Estimates from a network trained on simulations.

ML-DFT (r2SCAN) run on a-ZrO2 covered by CoRu (remark: a learned potential made the glass) finished: unrelaxed W_sep = 2.08 J m⁻²